A fitted model's guesses (not first-principles results).

We ran ML-r2SCAN on K2Ca2Si3O9 [No. 7] and found that its highest longitudinal piezoelectric charge constant d is 5.7 pC/N. We ran ML-r2SCAN on Bi3TaO7 [No. 20] and found that its highest longitudinal piezoelectric charge constant d is 2.9 pC/N. When BaLi2MoS4 [I222] is calculated with ML-r2SCAN, the highest longitudinal piezoelectric charge constant d is 3.8 pC/N. We ran ML-r2SCAN+rVV10 and r2SCAN on VPSeS3 [No. 1] and found that its highest longitudinal piezoelectric charge constant d is 3.5 pC/N. When Ag2ZnSiS4 [No. 121] is calculated with ML-r2SCAN, the highest longitudinal piezoelectric charge constant d is 4.8 pC/N. We ran ML-r2SCAN on PdGeS [No. 29] and found that its highest longitudinal piezoelectric charge constant d is 2.6 pC/N. We ran ML-r2SCAN+U and HSE06 on Ca3Fe3NbGe2O14 [No. 150] and found that its highest longitudinal piezoelectric charge constant d is 9.1 pC/N. When MgPdDy2O6 [No. 146] is calculated with ML-r2SCAN+U and HSE06, the highest longitudinal piezoelectric charge constant d is 9.4 pC/N.